In place of calculations or measurements, all entries below give a machine-learned model's estimate of what the named method would yield. Some random noise has been added.

What does ML-estimated HSE06 give for the neutral complex binding energy of an adsorbed Au atom adjacent to substitutional Pd on the Mo site in monolayer MoSe2? about 1.50 eV.
The ML-estimated HSE06 data give the pairwise binding energy for the nearest-neighbour configuration of In occupying one B site and interstitial Ru in BN (P63/mmc) (remark: all defects neutral) as 2.34 eV.
ML-estimated HSE06 | an interstitial Li atom immediately neighbouring Sb at a site normally held by Te in CdTe | binding energy (drop in energy from two distant neutral defects to one neutral pair) | 2.00 eV
Estimated pair binding strength (energy by which the neutral pair lies below its separate neutral constituents) for Mo at an interstitial site and one vanadium atom in an interstitial position on neighbouring sites in AlN (ML-estimated HSE06): 2.7 eV.
Checked the ML-estimated HSE06 association energy (energy released on pairing, with all species neutral) for a complex of the Te-on-C substitution and the Sr-on-Si substitution at nearest-neighbour separation in 4H-SiC and got 3.03 eV.
The ML-estimated HSE06 result for the complex binding energy (sum of the two neutral formation energies minus that of the neutral pair) of the V_O defect as a nearest neighbour of Au occupying one Hf site in polar orthorhombic HfO2 is 5.3 eV.
Checked the ML-estimated HSE06 pair binding energy (neutral charge states, negative if unbound) for one Te atom in place of a host S atom in the first coordination shell of one Ti atom in place of a host Mo atom in monolayer MoS2 and got about 0.2 eV.
The ML-estimated HSE06 prediction for the pairwise binding energy of an interstitial Li atom and an extra Cl atom between lattice sites side by side in GaAs (F-43m) (remark: all defects neutral) is 0.9 eV.
Method: ML-estimated HSE06; property: pair binding energy; structure: rutile TiO2 containing an extra F atom between lattice sites and the Ag_Ti substitutional defect as nearest neighbours (remark: all defects neutral); value: 0.8 eV.
Question: For a pair of adjacent defects in monolayer MoS2 comprising one Na atom adsorbed on the sheet and Be on the Mo sublattice (remark: all defects neutral), what is the defect-defect binding energy in ML-estimated HSE06? Answer: 2.3 eV.
For the binding energy (cost of moving the two defects far apart, all species neutral) of an extra S atom between lattice sites in the first coordination shell of substitutional Ru on the Ti site in rutile TiO2, ML-estimated HSE06 yields 1.60 eV.
